This document contains no calculations or measurements, only machine-learned estimates of what each named method would give. Some random noise has been added.

If surrogate r2SCAN is used for a film of Ir(001) on Bi2O3(010) (bismite structure) with H at 3.3 atoms per nm² at the interface (remark: not checked against measurements), the resulting interfacial work of separation is 0.7 J/m2.
For the Cu3Au(111)/fluorite-type CaF2(111) stack with 0.38 ML of Cl between the layers (remark: not checked against measurements), the work of adhesion (energy per area to part the interface into relaxed surfaces, leaving the impurity where the energy is lower) expected from surrogate r2SCAN is 0.07 J/m2.
The defect binding energy (pair and separate parts all uncharged, positive means bound) that surrogate HSE06 assigns to the Mg-on-Ge substitution as a nearest neighbour of Fe occupying one Si site in SiGe is 1.1 eV.
If surrogate HSE06 is used for the Se-on-C substitution directly beside substitutional Sb on the Si site in 3C-SiC (remark: all defects neutral), the resulting pairwise binding energy is 0.2 eV.
In this work, the film-substrate work of separation (including relaxation, with the impurity remaining on the surface where it is more stable) for the Al3Sc(111)/VSi-ended A15-type V3Si(001) stack with an amount of H equivalent to 0.45 ML between the layers (remark: not checked against measurements) at the surrogate r2SCAN level is 2.3 J/m².
In surrogate r2SCAN, the dopant segregation energy associated with interstitial Pt at the plane of contact between amorphous ErLaO3 and Si(001) (remark: an idealized interface; a learned potential made the glass) is -0.9 eV.
The surrogate HSE06 functional places the pair binding energy for the first-neighbour pair formed by the Ge_Zr substitutional defect and Na occupying one Zr site in ZrO2 (remark: all defects neutral) at 0.0 eV.
